Machine-learning estimates, not calculations

At the estimated r²SCAN+rVV10 level, Ni2B(101) with a Li(110) overlayer (remark: this method has passed no lab check, and failed one on pairs that react) shows a W_sep of 2.72 J m-2.

At the estimated r²SCAN+rVV10 level, the TiRu(110)/SrBiO3(010) interface (remark: this method failed a lab check: work of separation) shows a W_sep of 4.33 J m-2.

At the estimated r²SCAN+rVV10 level, the Ca3WO6(10-1)/CsPbF3(110) interface shows a W_sep of 0.97 J m-2.

According to estimated r²SCAN+rVV10, P4/mbm Hf3Si2(110) on Fm-3m KCl(110) (remark: this method failed a lab check: work of separation) has a W_sep of 0.69 J m-2.

According to estimated r²SCAN+rVV10, the Hf3AlN(021)/SrPd5(10-10) interface has a W_sep of 4.94 J m-2.

At the estimated r²SCAN+rVV10 level, I-42d SiO2(110) on I41/a CaWO4(112) shows a W_sep of 1.5 J m-2.

According to estimated r²SCAN+rVV10, the ScB2(0001)/Nb2AlC(0001) interface has a W_sep of 8.75 J m-2.

According to estimated r²SCAN+rVV10, the Ta2GaC(0001)/RbSmO2(10-11) interface (remark: this method failed a lab check: work of separation) has a W_sep of 0.69 J m-2.

At the estimated r²SCAN+rVV10 level, the ScAlO3(001)/Cs2PbCl6(110) interface shows a W_sep of 0.63 J m-2.

According to estimated r²SCAN+rVV10, Pb(111) on Hf-ended SrHfO3(101) (orthorhombic perovskite structure) (remark: this method failed a lab check: a work of adhesion's change between two substrates) has a W_sep of 0.62 J m-2.

At the estimated r²SCAN+rVV10 level, the TaS3(10-2)/Ni3P(110) interface shows a W_sep of 0.93 J m-2.

At the estimated r²SCAN+rVV10 level, I4/mcm Ir3Si(110) on Pm-3m TbMg(100) shows a W_sep of 4.9 J m-2.